| Formula | Space group | Functional | Abbe number |
|---|---|---|---|
| O6 Pt1 Rb2 U1 | Fm$\bar{3}$m | ML-r²SCAN shifted to the HSE06 gap | 8.2 |